| formula | theory | remark | ideal work of separation (W_sep) [J/m^2] |
|---|---|---|---|
| Zn(0001) on KBr(110) (rock salt structure) | ML-r2SCAN+rVV10 | this method failed a lab check | 0.34 |
| CuAu(101) on Nb2O5(111) (B-type pentoxide structure) | ML-r2SCAN+rVV10 | this method failed a lab check | 0.73 |
| Mo5Si3(101) (W5Si3 structure) covered by CoAl(110) | ML-r2SCAN+rVV10 | this method failed a lab check | 3.94 |
| ZrO2(100) (polar orthorhombic hafnia structure) covered by Mo(110) | ML-r2SCAN+rVV10 | this method failed a lab check | 2.22 |